Compound	Symmetry	Case	Theory	Remark	Transition level above valence band (+1/0) [eV]
AlN	#186	Al-site Si	ML-r²SCAN	further charges may be stable	5.3
CaSr2N2	#164	missing N atom	ML-r2SCAN with HSE06 band edges	further charges may be stable	1.8